# Predictions of a model fitted to DFT for materials that may not exist

SrLa9Zr3Bi14 (Pm-3m, cubic) was studied in ML-r²SCAN+rVV10, where its plasma frequency equals 2.1 eV.
amorphous Ti–Ca–O–N (26.8 at.% Ti, 18.6 at.% Ca, 19.7 at.% O and 35 at.% N) was studied in ML-r²SCAN+rVV10 (remark: a learned potential made the glass), where its density equals 3.6 g/cm³.